{"formula": "Si20.1Al11.9B4O64 glass", "xc": "ML-r2SCAN+rVV10", "remark": "a learned potential made the glass", "formation energy per atom (E_form) [eV per atom]": -2.96}
{"formula": "gallium-hafnium-selenium glass (31 at.% Ga, 7 at.% Hf and 62 at.% Se)", "xc": "ML-r2SCAN+rVV10", "remark": "a learned potential made the glass", "formation energy per atom (E_form) [eV per atom]": -0.70}
{"formula": "germanium-antimony-sulfur glass (45 at.% Ge, 24 at.% Sb and 31 at.% S)", "xc": "ML-r2SCAN+rVV10", "remark": "a learned potential made the glass", "formation energy per atom (E_form) [eV per atom]": -0.03}
{"formula": "Zr13.3Hf11.2Al10.5O64.9 glass", "xc": "ML-r2SCAN+rVV10", "remark": "a learned potential made the glass", "formation energy per atom (E_form) [eV per atom]": -3.56}
{"formula": "Zr16.8W9.9Si3.3O70 glass", "xc": "ML-r2SCAN+rVV10", "remark": "a learned potential made the glass", "formation energy per atom (E_form) [eV per atom]": -3.01}
{"formula": "amorphous Ti37Se63", "xc": "ML-r2SCAN+rVV10", "remark": "a learned potential made the glass", "formation energy per atom (E_form) [eV per atom]": -1.14}
{"formula": "Hf22.4Y8.5La4.6O64.5 glass", "xc": "ML-r2SCAN+rVV10", "remark": "a learned potential made the glass", "formation energy per atom (E_form) [eV per atom]": -3.77}
{"formula": "Si16.8In14.7Ge4.3O64.2 glass", "xc": "ML-r2SCAN+rVV10", "remark": "a learned potential made the glass", "formation energy per atom (E_form) [eV per atom]": -2.34}
{"formula": "amorphous Ti66Al20La14 oxide", "xc": "ML-r2SCAN+rVV10", "remark": "a learned potential made the glass", "formation energy per atom (E_form) [eV per atom]": -3.40}
{"formula": "Hf19.7Zr10.2Al4.1O66 glass", "xc": "ML-r2SCAN+rVV10", "remark": "a learned potential made the glass", "formation energy per atom (E_form) [eV per atom]": -3.66}
{"formula": "Zr19Al13.2Hf2.1Y1.4O64.2 glass", "xc": "ML-r2SCAN+rVV10", "remark": "a learned potential made the glass", "formation energy per atom (E_form) [eV per atom]": -3.53}
{"formula": "Hf28.2Al6.2O65.6 glass", "xc": "ML-r2SCAN+rVV10", "remark": "a learned potential made the glass", "formation energy per atom (E_form) [eV per atom]": -3.65}
{"formula": "Ta22.7Sr5.4Y3.8O68 glass", "xc": "ML-r2SCAN+rVV10", "remark": "a learned potential made the glass", "formation energy per atom (E_form) [eV per atom]": -3.21}
{"formula": "C:H glass (61 at.% C and 39 at.% H, density 1.991 g/cm³)", "xc": "ML-r2SCAN+rVV10", "remark": "a learned potential made the glass", "formation energy per atom (E_form) [eV per atom]": 0.20}
{"formula": "antimony-selenium glass (62 at.% Sb and 38 at.% Se)", "xc": "ML-r2SCAN+rVV10", "remark": "a learned potential made the glass", "formation energy per atom (E_form) [eV per atom]": -0.05}
{"formula": "La26.8Te11O62.2 glass", "xc": "ML-r2SCAN+rVV10", "remark": "a learned potential made the glass", "formation energy per atom (E_form) [eV per atom]": -2.91}
{"formula": "amorphous Ca65Te24Mg11", "xc": "ML-r²SCAN", "remark": "a learned potential made the glass", "formation energy per atom (E_form) [eV per atom]": -0.59}
{"formula": "indium-germanium-selenium glass (21 at.% In, 46 at.% Ge and 33 at.% Se)", "xc": "ML-r2SCAN+rVV10", "remark": "a learned potential made the glass", "formation energy per atom (E_form) [eV per atom]": -0.16}
{"formula": "zinc-germanium-arsenic-selenium glass (20 at.% Zn, 33 at.% Ge, 7 at.% As and 40 at.% Se)", "xc": "ML-r2SCAN+rVV10", "remark": "a learned potential made the glass", "formation energy per atom (E_form) [eV per atom]": -0.24}
{"formula": "zirconium-tellurium-selenium glass (21 at.% Zr, 52 at.% Te and 27 at.% Se)", "xc": "ML-r2SCAN+rVV10", "remark": "a learned potential made the glass", "formation energy per atom (E_form) [eV per atom]": -0.48}
{"formula": "chromium-boron-nitrogen glass (66 at.% Cr, 23 at.% B and 11 at.% N, density 2.857 g/cm³)", "xc": "ML-r2SCAN+rVV10", "remark": "a learned potential made the glass", "formation energy per atom (E_form) [eV per atom]": 0.21}
{"formula": "glassy titanium-aluminum (93 at.% Ti and 7 at.% Al)", "xc": "ML-r²SCAN", "remark": "a learned potential made the glass", "formation energy per atom (E_form) [eV per atom]": 0.05}
{"formula": "amorphous W59Zr35Ge6 oxide", "xc": "ML-r2SCAN+rVV10", "remark": "a learned potential made the glass", "formation energy per atom (E_form) [eV per atom]": -2.63}
{"formula": "Si29.3Hf4O66.7 glass", "xc": "ML-r2SCAN+rVV10", "remark": "a learned potential made the glass", "formation energy per atom (E_form) [eV per atom]": -3.04}
{"formula": "palladium-silicon-tellurium glass (25 at.% Pd, 22 at.% Si and 53 at.% Te)", "xc": "ML-r2SCAN+rVV10", "remark": "a learned potential made the glass", "formation energy per atom (E_form) [eV per atom]": -0.15}
{"formula": "glassy Zr3Cu2", "xc": "ML-r²SCAN", "remark": "a learned potential made the glass", "formation energy per atom (E_form) [eV per atom]": -0.02}
{"formula": "germanium-tellurium-selenium glass (13 at.% Ge, 74 at.% Te and 13 at.% Se)", "xc": "ML-r2SCAN+rVV10", "remark": "a learned potential made the glass", "formation energy per atom (E_form) [eV per atom]": 0.06}
{"formula": "hafnium-arsenic-tellurium glass (22 at.% Hf, 31 at.% As and 47 at.% Te)", "xc": "ML-r2SCAN+rVV10", "remark": "a learned potential made the glass", "formation energy per atom (E_form) [eV per atom]": -0.37}
{"formula": "Ta18.8Al8.8La4.9O67.5 glass", "xc": "ML-r2SCAN+rVV10", "remark": "a learned potential made the glass", "formation energy per atom (E_form) [eV per atom]": -3.20}
{"formula": "Sr32.6La14O53.5 glass", "xc": "ML-r2SCAN+rVV10", "remark": "a learned potential made the glass", "formation energy per atom (E_form) [eV per atom]": -3.11}
{"formula": "amorphous Sn53Ge24W23 oxide", "xc": "ML-r2SCAN+rVV10", "remark": "a learned potential made the glass", "formation energy per atom (E_form) [eV per atom]": -1.82}
{"formula": "amorphous Al66Ti32Hf2 oxide", "xc": "ML-r2SCAN+rVV10", "remark": "a learned potential made the glass", "formation energy per atom (E_form) [eV per atom]": -3.26}